Rough figures, taken from calculations and perturbed at random

## HfZrO4 in Pc, Al on Hf's site, an ordered alloy
approximate HSE06 results
0/-1 ionization level above the VBM: 1.36 eV

## cubic Sc2O3 in Ia-3, 1NN complex of a vacancy left by a missing Sc atom with one N atom in place of a host O atom
approximate HSE06 results
complex binding energy, N_O(0) + v_Sc(0) → N_O–v_Sc(0): 4.44 eV